Surrogate-model predictions

Calculations on rhombohedral CuInO2(01-12) with a zircon-type HfSiO4(100) overlayer with surrogate r2SCAN+rVV10 yield a work of separation of 1.46 J/m². Calculations on trigonal TiS2(0001) with a pyrite-type RuSe2(100) overlayer with surrogate r2SCAN+rVV10 yield a work of separation of 0.37 J/m².